These calculated values have been blurred a little, so none is exact.

In the case of iridium containing dissolved bromine at 400 kelvin, the grain boundary segregation energy for the lowest-energy site from approximate r2SCAN is about -2.35 eV.
For the grain boundary segregation energy for the lowest-energy site for Ge in Cu at 750 K, the approximate r2SCAN value is -0.5 eV.
For a system consisting of silver containing dissolved ruthenium at 450 kelvin, the approximate r2SCAN grain boundary segregation energy for the lowest-energy site is 0.43 eV.
As for Pd in Ir at 500 K, the grain boundary segregation energy for the lowest-energy site with approximate r2SCAN comes out at -0.58 eV.
With exchange and correlation described by approximate r2SCAN, the grain boundary segregation energy for the lowest-energy site for palladium containing dissolved chlorine at 550 kelvin is -1.1 eV.
Within approximate r2SCAN, the grain boundary segregation energy for the lowest-energy site for rhodium containing dissolved aluminum at 500 kelvin comes to -0.3 eV.
The short answer is that the approximate r2SCAN grain boundary segregation energy for the lowest-energy site for platinum containing dissolved carbon at 700 kelvin is -0.85 eV.
Method: approximate r2SCAN; property: grain boundary segregation energy for the lowest-energy site; structure: rhodium containing dissolved ruthenium at 550 kelvin; value: about 0.21 eV.
Property: grain boundary segregation energy for the lowest-energy site; system: aluminum containing dissolved vanadium at 850 kelvin; approximate r2SCAN value: -0.6 eV.
We consider nickel containing dissolved beryllium at 500 kelvin, for which the approximate r2SCAN grain boundary segregation energy for the lowest-energy site is -0.49 eV.
In this work, the grain boundary segregation energy for the lowest-energy site for N in Pt at 800 K at the approximate r2SCAN level is -0.9 eV.
[approximate r2SCAN] The grain boundary segregation energy for the lowest-energy site for aluminum containing dissolved mercury at 500 kelvin is about -0.6 eV.
For molybdenum containing dissolved titanium at 550 kelvin, the grain boundary segregation energy for the lowest-energy site expected from approximate r2SCAN is about 0.2 eV.
For the grain boundary segregation energy for the lowest-energy site for ruthenium containing dissolved chromium at 450 kelvin, the approximate r2SCAN value is about -0.12 eV.
